Machine-learning estimates, not calculations

With ML-predicted r2SCAN+rVV10, we obtain for Pm-3n Nb3Au(100) on P-62m TaN(10-10) an interface separation energy of 5.07 J/m².

Calculations on Ce(001) on CaTiO3(001) (orthorhombic perovskite structure) with ML-predicted r2SCAN+rVV10 (remark: this method failed a lab check: a work of adhesion's change between two substrates) yield a work of interfacial separation per unit area of 2.03 J/m².

Calculations on the Co2FeAl(110) (Fm-3m)/RuIn3(101) (P42/mnm) interface with ML-predicted r2SCAN+rVV10 (remark: this method failed a lab check: work of separation) yield an interface separation energy of 2.63 J/m².

With ML-predicted r2SCAN+rVV10, we obtain for Cmcm CaAg(010) on P42/mnm IrO2(101) an interface separation energy of 2.54 J/m².

With ML-predicted r2SCAN+rVV10, we obtain for Y(0001) on C(110) (diamond structure) (remark: this method failed its lab check) a work of interfacial separation per unit area of 4.72 J/m².

With ML-predicted r2SCAN+rVV10, we obtain for P4/mmm FePt(001) on Fm-3m HfN(100) an interface separation energy of 2.84 J/m².

Calculations on I41/a CaZnF4(101) on F-43m InAs(110) with ML-predicted r2SCAN+rVV10 yield an interface separation energy of 0.72 J/m².

With ML-predicted r2SCAN+rVV10, we obtain for the Li2Te(111) (Fm-3m)/MgI2(0001) (P-3m1) interface an interface separation energy of 0.15 J/m².

Calculations on the Nb(100) (Im-3m)/Mg2Si(110) (Fm-3m) interface with ML-predicted r2SCAN+rVV10 (remark: this method failed a lab check: work of separation) yield an interface separation energy of 2.55 J/m².

Calculations on the TiRu(111) (Pm-3m)/Ni3Sn4(001) (C2/m) interface with ML-predicted r2SCAN+rVV10 yield an interface separation energy of 3.53 J/m².

With ML-predicted r2SCAN+rVV10, we obtain for the Au(110) (Fm-3m)/ZrSiSe(001) (P4/nmm) interface an interface separation energy of 0.84 J/m².

Calculations on the LuRh2(110) (Fd-3m)/SrPd5(10-10) (P6/mmm) interface with ML-predicted r2SCAN+rVV10 yield an interface separation energy of 3.77 J/m².

Calculations on the MoC(10-10) (P-6m2)/NbRh3(111) (Pm-3m) interface with ML-predicted r2SCAN+rVV10 yield an interface separation energy of 5.27 J/m².

With ML-predicted r2SCAN+rVV10, we obtain for the CoAl(110)–spinel-type ZnGa2O4(001) interface (remark: this method failed a lab check: a work of adhesion's change between two substrates) a work of interfacial separation per unit area of 1.35 J/m².

With ML-predicted r2SCAN+rVV10, we obtain for the CuS2(100) (Pa-3)/Sr3Ti2O7(001) (I4/mmm) interface (remark: this method failed a lab check: work of separation) an interface separation energy of 0.57 J/m².

Calculations on the Co2Si(001) (Pnma)/Ag3Sn(001) (Pmmn) interface with ML-predicted r2SCAN+rVV10 yield an interface separation energy of 2.36 J/m².

Calculations on the MoO2(001) (P42/mnm)/Ta2AlC(0001) (P63/mmc) interface with ML-predicted r2SCAN+rVV10 yield an interface separation energy of 3.87 J/m².

Calculations on the YGa2(0001) (P6/mmm)/TiSb2(112) (I4/mcm) interface with ML-predicted r2SCAN+rVV10 yield an interface separation energy of 2.27 J/m².

With ML-predicted r2SCAN+rVV10, we obtain for the NiSi2(111) (Fm-3m)/ScGe(010) (Cmcm) interface an interface separation energy of 1.97 J/m².

With ML-predicted r2SCAN+rVV10, we obtain for the ZrTe2(0001) (P-3m1)/TaTe4(100) (P4/mcc) interface an interface separation energy of 0.27 J/m².

Calculations on the Ta2C(01-11) (P-3m1)/BiAlO3(11-20) (R3c) interface with ML-predicted r2SCAN+rVV10 (remark: this method failed a lab check: work of separation) yield an interface separation energy of 3.11 J/m².

Calculations on P63/mmc Cd(10-10) on F-43m AlAs(110) with ML-predicted r2SCAN+rVV10 (remark: this method failed a lab check: work of separation) yield an interface separation energy of 0.91 J/m².

With ML-predicted r2SCAN+rVV10, we obtain for the Zr(10-11) (P63/mmc)/La(0001) (P63/mmc) interface an interface separation energy of 2.38 J/m².

With ML-predicted r2SCAN+rVV10, we obtain for the TiRe(100) (Pm-3m)/CuGaSe2(110) (I-42d) interface (remark: this method failed a lab check: work of separation) an interface separation energy of 2.62 J/m².

With ML-predicted r2SCAN+rVV10, we obtain for the InTe(100) (Fm-3m)/In(101) (I4/mmm) interface an interface separation energy of 0.69 J/m².

With ML-predicted r2SCAN+rVV10, we obtain for the ZnS(110) (F-43m)/AlInN2(100) (Pmc21) [wurtzite (11-20)] interface an interface separation energy of 0.67 J/m².

Calculations on the TlInSe2(110) (I4/mcm)/Ga2Se3(010) (Cc) interface with ML-predicted r2SCAN+rVV10 yield an interface separation energy of 0.89 J/m².

Calculations on the Ir3Si(101) (I4/mcm)/GdGaO3(110) (Pnma) interface with ML-predicted r2SCAN+rVV10 (remark: this method failed a lab check: work of separation) yield an interface separation energy of 1.89 J/m².

Calculations on the NbC(100) (Fm-3m)/Ti3SiC2(10-12) (P63/mmc) interface with ML-predicted r2SCAN+rVV10 yield an interface separation energy of 2.95 J/m².

Calculations on 6H SiC(0001)B on P-3m1 Mg3Nb6O11(0001) with ML-predicted r2SCAN+rVV10 yield an interface separation energy of 2.49 J/m².

Calculations on Rh(111) on Ta-ended TaB2(0001) (aluminium diboride structure) with ML-predicted r2SCAN+rVV10 (remark: this method has passed no lab check, and failed one on pairs that react) yield a work of interfacial separation per unit area of 6.21 J/m².

Calculations on P63/mmc Tl(10-11) on Pnnm OsSb2(110) with ML-predicted r2SCAN+rVV10 (remark: this method failed a lab check: work of separation) yield an interface separation energy of 1.04 J/m².